Calculated results with some random noise added

approximate r2SCAN gives Co_Ni bound to a nearest-neighbour Ni vacancy in NiSi (Pnma) (orthorhombic) a migration barrier (along [0 1 0]) of 2.87 eV.